Machine-learning estimates, not calculations

| compound | method | remark | ideal work of separation [J/m²] |
|---|---|---|---|
| MgV2O6(001) (C2/m)/KO(110) (Cmce) interface | ML-r2SCAN+rVV10 | - | 1.1 |
| P63/mmc PdTe(10-10) on I-42d CuAlTe2(110) | ML-r2SCAN+rVV10 | this method failed a lab check: work of separation | 0.9 |
| NdB6(111) (Pm-3m)/In(101) (I4/mmm) interface | ML-r2SCAN+rVV10 | - | 1.1 |
| Pnma SnSe(100) on Fm-3m K2Pt(111) | ML-r2SCAN+rVV10 | - | 0.6 |
| Bi(0001) (R-3m)/RbYS2(10-14) (R-3m) interface | ML-r2SCAN+rVV10 | this method failed a lab check: work of separation | 0.3 |
| AlTi4N3(0001) (P63/mmc)/WSe2(0001) (P63/mmc) interface | ML-r2SCAN+rVV10 | this method failed a lab check: work of separation | 1.7 |
| Pb(110) (Fm-3m)/Nb5N6(10-10) (P63/mcm) interface | ML-r2SCAN+rVV10 | - | 1.9 |